BiGaO₃/Sr₀.₅Pb₀.₅Zr₀.₅Hf₀.₅O₃ heterostructure (substrate: La₀.₅Bi₀.₅AlO₃(001)) | an ML model of a dielectric-dependent hybrid + SOC (remark: this method failed a lab check) | valence band lineup (BiGaO₃ measured from Sr₀.₅Pb₀.₅Zr₀.₅Hf₀.₅O₃) 0.01 eV
glassy ZrO₂–Nb₂O₅–Ta₂O₅ (75.8 mol% ZrO₂, 14.3 mol% Nb₂O₅, 9.9 mol% Ta₂O₅) | ML-r2SCAN with HSE06's shift (remark: a learned potential made the glass; this method failed a lab check) | predicted Tauc gap 4.45 eV
Hf₃As₂N₂ (201̄) surface (space group C2/m, no. 12) | ML-r2SCAN | electron work function 4.67 eV
ordered Mg₀.₈Zn₀.₂O (space group C2/m, no. 12), Li-for-Mg substitution | ML-r2SCAN with HSE06 band edges (remark: further charges may be stable) | (0/−1) level relative to the valence band maximum 0.99 eV